Neural-network predictions for possibly hypothetical materials (not calculations):

* ZnTe/Hg₀.₀₆₂₅Zn₀.₈₁₂₅Cd₀.₁₂₅Te, strained to In₀.₃₇₅Ga₀.₆₂₅As (001): ML-HSE06 + spin-orbit coupling (remark: this method failed a lab check) hole barrier from the first layer into the second -0.08 eV
* AlGaSb (25% Al)/Hg₀.₃₇₅Mg₀.₆₂₅S₀.₅₆₂₅Se₀.₄₃₇₅, strained to GaSb (110): ML-HSE06 + spin-orbit coupling (remark: this method failed a lab check) hole barrier from the first layer into the second 1.67 eV
* SiGe (68.75% Ge)/Ge, strained to Al₀.₆₈₇₅Ga₀.₃₁₂₅As (001): ML-HSE06 + spin-orbit coupling (remark: this method failed a lab check) hole barrier from the first layer into the second -0.23 eV
* GaAs0.875Sb0.125/GaP0.5Sb0.5 on InP(001): ML-HSE06 + spin-orbit coupling (remark: this method failed a lab check) hole barrier from the first layer into the second -0.02 eV
* GaAs0.75P0.0625Sb0.1875/GaP on Al0.8125Ga0.1875P(110): ML-HSE06 + spin-orbit coupling (remark: this method failed a lab check) hole barrier from the first layer into the second 1.06 eV
* Al₀.₂₅Ga₀.₇₅As₀.₅P₀.₅/InAs, strained to InP (001): ML-HSE06 + spin-orbit coupling (remark: this method failed a lab check) hole barrier from the first layer into the second -0.21 eV
* InGaP (81.25% In)/In₀.₃₁₂₅Ga₀.₆₈₇₅As₀.₆₂₅Sb₀.₃₇₅, strained to GaSb (001): ML-HSE06 + spin-orbit coupling (remark: this method failed a lab check) hole barrier from the first layer into the second -0.53 eV
* In₀.₂₅Ga₀.₇₅As₀.₁₂₅Sb₀.₈₇₅/AlGaSb (68.75% Al), strained to InP (110): ML-HSE06 + spin-orbit coupling (remark: this method failed a lab check) hole barrier from the first layer into the second 0.30 eV
* SiGe (62.5% Ge)/SiGe (84.375% Ge), strained to Si₀.₂₅Ge₀.₇₅ (001): ML-HSE06 + spin-orbit coupling (remark: this method failed a lab check) hole barrier from the first layer into the second -0.18 eV
* InGaAs (68.75% In)/In₀.₉₃₇₅Al₀.₀₆₂₅As₀.₆₈₇₅Sb₀.₃₁₂₅, strained to GaAs₀.₃₁₂₅Sb₀.₆₈₇₅ (001): ML-HSE06 + spin-orbit coupling (remark: this method failed a lab check) hole barrier from the first layer into the second -0.42 eV
* In₀.₁₈₇₅Ga₀.₈₁₂₅As₀.₅P₀.₅/InGaAs (12.5% In), strained to In₀.₆₂₅Ga₀.₃₇₅P (001): ML-HSE06 + spin-orbit coupling (remark: this method failed a lab check) hole barrier from the first layer into the second -0.16 eV
* InGaAs (50% In)/CdMgS (31.25% Cd), strained to AlAs₀.₆₈₇₅Sb₀.₃₁₂₅ (001): ML-HSE06 + spin-orbit coupling (remark: this method failed a lab check) hole barrier from the first layer into the second 2.00 eV